Rough figures, taken from calculations and perturbed at random

Within approximate HSE06, a C_O-Y_Hf pair in HfO2 (hafnium(IV) oxide) (#29) is found to have an E_bind (isolated defects minus complex) for C_O^{0} + Y_Hf^{-} ⇌ (C_O-Y_Hf)^{-} of 0.34 eV.
Within approximate HSE06, a Mg_Si-Ti_Si pair in 4H-carborundum (#186) is found to have an E_bind (isolated defects minus complex) for Mg_Si^{2-} + Ti_Si^{0} ⇌ (Mg_Si-Ti_Si)^{2-} of -0.02 eV.